Approximate values from a learned model for possibly hypothetical materials:

Q: What does ML-r²SCAN+rVV10 with HSE06 band edges give for the 1L-SnS/CoSi2 (110) interface (remark: this method failed a lab check)?
A: The barrier height Φ_Bn is 1.10 eV.

Q: What does ML-r²SCAN+rVV10 with HSE06 band edges give for monolayer GaSe on V(110) (remark: this method failed a lab check)?
A: The barrier height Φ_Bn is 1.46 eV.

Q: What does ML-r²SCAN+rVV10 with HSE06 band edges give for the 1L-SnSe2/Bi (01-12) interface (remark: this method failed a lab check)?
A: The barrier height Φ_Bn is 0.12 eV.

Task: estimate the ML-r²SCAN+rVV10 with HSE06 band edges result for monolayer PbI2 on Pt(110) (remark: this method failed a lab check).
Answer: barrier height Φ_Bn 0.70 eV

Task: estimate the ML-r²SCAN+rVV10 with HSE06 band edges result for the 1L-ZrS3/TiSe2 interface (remark: this method failed a lab check).
Answer: barrier height Φ_Bn 0.77 eV

Task: estimate the ML-r²SCAN+rVV10 with HSE06 band edges result for the 1L-PtS2/Ta (110) interface (remark: this method failed a lab check).
Answer: barrier height Φ_Bn 1.95 eV

Q: What does ML-r²SCAN+rVV10 with HSE06 band edges give for the 1L-ZrNCl/Pd (110) interface (remark: this method failed a lab check)?
A: The barrier height Φ_Bn is 0.14 eV.

Q: What does ML-r²SCAN+rVV10 with HSE06 band edges give for the 1L-h-BN/1T-TaS2 interface (remark: this method failed a lab check)?
A: The barrier height Φ_Bn is 3.93 eV.

Q: What does ML-r²SCAN+rVV10 with HSE06 band edges give for the 1L-PtS2/PdBi2 interface (remark: this method failed a lab check)?
A: The barrier height Φ_Bn is 0.61 eV.

Task: estimate the ML-r²SCAN+rVV10 with HSE06 band edges result for the 1L-HfSe2/Pt (100) interface (remark: this method failed a lab check).
Answer: barrier height Φ_Bn 0.49 eV

Q: What does ML-r²SCAN+rVV10 with HSE06 band edges give for the 1L-InSe/Zn (0001) interface (remark: this method failed a lab check)?
A: The barrier height Φ_Bn is 0.21 eV.

Task: estimate the ML-r²SCAN+rVV10 with HSE06 band edges result for the 1L-MoS2/NiSi2 (111) interface (remark: this method failed a lab check).
Answer: barrier height Φ_Bn 0.50 eV

Task: estimate the ML-r²SCAN+rVV10 with HSE06 band edges result for monolayer MoSSe (S side down) on TiN(100) (remark: this method failed a lab check).
Answer: barrier height Φ_Bn 0.14 eV

Q: What does ML-r²SCAN+rVV10 with HSE06 band edges give for the 1L-WSSe (S side down)/PdTe2 interface (remark: this method failed a lab check)?
A: The barrier height Φ_Bn is 0.77 eV.

Q: What does ML-r²SCAN+rVV10 with HSE06 band edges give for the 1L-MoTe2/Al (111) interface (remark: this method failed a lab check)?
A: The barrier height Φ_Bn is 0.45 eV.

Task: estimate the ML-r²SCAN+rVV10 with HSE06 band edges result for the 1L-GaS/HfN (100) interface (remark: this method failed a lab check).
Answer: barrier height Φ_Bn 0.57 eV